ML-r²SCAN with HSE06 band edges gives a Se-on-F substitution in scheelite-type SrZnF4 (remark: further charges may be stable) a (+/0) donor level above the valence band of 3.39 eV.
ML-HSE gives a N vacancy defect in PtN2Se2 [No. 12] (remark: further charges may be stable) a (+/0) donor level above the valence band of 0.27 eV.
ML-HSE gives a F-on-Te substitution in Ag2Ga2TeS3 [No. 5] (remark: further charges may be stable) a (+/0) donor level above the valence band of 1.52 eV.
ML-r²SCAN with HSE06 band edges predicts that a N-on-O substitution in La3Sc5O12 (lanthanum scandium oxide) [No. 230] (remark: further charges may be stable) has a (+/0) donor level above the valence band of 1.90 eV.
ML-r²SCAN with HSE06 band edges gives a Cl-on-O substitution in dibismuth trimolybdenum dodecaoxide [No. 14] (remark: further charges may be stable) a (+/0) donor level above the valence band of 2.79 eV.
ML-DD-RSH-CAM gives a C-on-P substitution in MgP2 (magnesium phosphide) [No. 96] (remark: further charges may be stable) a (+/0) donor level above the valence band of 0.52 eV.
ML-HSE gives Eu on Sr's site in SrSnAs2 [I-42d] (remark: further charges may be stable) a (+/0) donor level above the valence band of 0.09 eV.
ML-HSE predicts that a Mg-on-Cu substitution in Cu2GaAlSe4 (copper gallium aluminum selenide) [No. 121] (remark: further charges may be stable) has a (+/0) donor level above the valence band of 1.36 eV.
ML-DD-RSH-CAM predicts that As on the Al site in AlAsTe [No. 29] (remark: further charges may be stable) has a (+/0) donor level above the valence band of 0.37 eV.
ML-HSE gives N on the Al site in Al7BiN8 (aluminum bismuth nitride) [No. 8] (remark: further charges may be stable) a (+/0) donor level above the valence band of 0.89 eV.
ML-HSE predicts that As on Sn's site in Tl2BeSnS4 [I-42m] (remark: further charges may be stable) has a (+/0) donor level above the valence band of 0.80 eV.
ML-r²SCAN with HSE06 band edges gives Mg on Cu's site in Ca2Mg3Cu6Ge5Pt4S20 [P-1] (remark: further charges may be stable) a (+/0) donor level above the valence band of 1.79 eV.
ML-r²SCAN with HSE06 band edges gives an O vacancy defect in Zn2ZrO4 (zinc zirconium oxide) [No. 91] (remark: further charges may be stable) a (+/0) donor level above the valence band of 3.05 eV.
ML-HSE predicts that S on the Sn site in Ca2Fe3Ag6Sn3S16 [No. 121] (remark: further charges may be stable) has a (+/0) donor level above the valence band of 0.39 eV.
ML-HSE predicts that a S vacancy defect in ordered YTe1.5S4.5 [No. 5] (remark: further charges may be stable) has a (+/0) donor level above the valence band of 0.77 eV.
ML-HSE gives a Nd-on-Zn substitution in ordered ZnTe0.5S0.5 [No. 8] (remark: further charges may be stable; 4f levels left out) a (+/0) donor level above the valence band of 2.03 eV.